{"formula": "H in Ta at 550 K", "xc": "ML-r2SCAN", "free energy of segregation to grain boundaries [eV]": -0.6}
{"formula": "molybdenum containing dissolved ruthenium at 450 kelvin", "xc": "ML-r2SCAN", "free energy of segregation to grain boundaries [eV]": -1.0}
{"formula": "O in Cu at 500 K", "xc": "ML-r2SCAN", "free energy of segregation to grain boundaries [eV]": -0.9}
{"formula": "aluminum containing dissolved phosphorus at 550 kelvin", "xc": "ML-r2SCAN", "free energy of segregation to grain boundaries [eV]": -0.6}
{"formula": "silver containing dissolved barium at 450 kelvin", "xc": "ML-r2SCAN", "free energy of segregation to grain boundaries [eV]": -1.4}
{"formula": "aluminum containing dissolved tantalum at 700 kelvin", "xc": "ML-r2SCAN", "free energy of segregation to grain boundaries [eV]": -0.3}
{"formula": "rhodium containing dissolved strontium at 500 kelvin", "xc": "ML-r2SCAN", "free energy of segregation to grain boundaries [eV]": -1.9}
{"formula": "nickel containing dissolved tellurium at 450 kelvin", "xc": "ML-r2SCAN", "free energy of segregation to grain boundaries [eV]": -0.9}
{"formula": "copper containing dissolved rhodium at 500 kelvin", "xc": "ML-r2SCAN", "free energy of segregation to grain boundaries [eV]": -0.1}
{"formula": "La in Ni at 600 K", "xc": "ML-r2SCAN", "free energy of segregation to grain boundaries [eV]": -2.2}
{"formula": "Cl in Mo at 900 K", "xc": "ML-r2SCAN", "free energy of segregation to grain boundaries [eV]": -2.2}
{"formula": "aluminum containing dissolved gold at 900 kelvin", "xc": "ML-r2SCAN", "free energy of segregation to grain boundaries [eV]": -0.4}